Estimates for ideal, clean interfaces

{"compound": "Ni3Si(110) deposited on KLaTe2(11-20)", "method": "ML-r²SCAN+rVV10", "remark": "this method failed a lab check: work of separation", "work of separation [J/m2]": 1.97}